Estimated by a model fitted to DFT

We ran ML-r2SCAN+rVV10 on YSi (001) on an InGaP₂ (100) [zincblende (110)] substrate (remark: this method failed a lab check: work of separation) and found that its separation work is 1.32 J m⁻². When Fm-3m CaO(100) on Pna21 BeSiN2(010) is calculated with ML-r2SCAN+rVV10, the separation work is 2.46 J m⁻².